Machine-learning estimates, not calculations

formula & functional & remark & work of separation [J/m²] \\
\hline
tetragonal TiAl$_{3}$(112) on cubic ZrC(100) & ML-predicted r2SCAN+rVV10 & - & 2.37 \\
Pnma NiSi(111) on P-3m1 MgAl2C2(0001) & ML-predicted r2SCAN+rVV10 & this method failed a lab check: work of separation & 2.49 \\